# Predictions of a model fitted to DFT for materials that may not exist (not calculations)

We ran ML-r2SCAN meta-GGA on the (10-1) face of monoclinic La9MgAl12Ge11 in P2/m, no. 10 and found that its work function Φ is 3.55 eV.